A fitted model's guesses:

With ML-HSE06+D3, we obtain for In2CdO4 (P-3m1) a predicted bandgap of 1.59 eV.
With ML-HSE06 hybrid DFT, we obtain for Mg3ZnMo4O16 (R-3m) a predicted bandgap of 5.21 eV.
With ML-HSE06 hybrid DFT, we obtain for Bi2PbO5 (Pnma) a predicted bandgap of 1.74 eV.
Calculations on TmO3H3 (P6_3/m) with ML-HSE06 hybrid DFT (remark: 4f levels left out) yield a predicted bandgap of 5.47 eV.
Calculations on Tl4Ti3O8 (P-3m1) with ML-HSE06 hybrid DFT yield a predicted bandgap of 2.90 eV.
Calculations on defect chalcopyrite Al2ZnTe4 with ML-HSE06 hybrid DFT yield a predicted bandgap of 2.41 eV.
Calculations on SrS2 (P-42_1m) with ML-GW (G₀W₀@r2SCAN) yield a predicted bandgap of 3.32 eV.
With ML-HSE06 hybrid DFT, we obtain for TaLi6AsAtBr6 (P2_1/c) a predicted bandgap of 1.29 eV.
With ML-DD-r2SCANH with spin-orbit coupling, we obtain for W2GdRbO8 (C2/c) a predicted bandgap of 6.10 eV.
Calculations on Mg3Ca2O8 (C2/m) with ML-HSE06 hybrid DFT yield a predicted bandgap of 4.80 eV.
Calculations on CrB2O6 (Pma2) with ML-HSE06 hybrid DFT yield a predicted bandgap of 3.33 eV.
Calculations on Ga4Ca4Ge19 (I-43m) with ML-HSE06 hybrid DFT yield a predicted bandgap of 0.65 eV.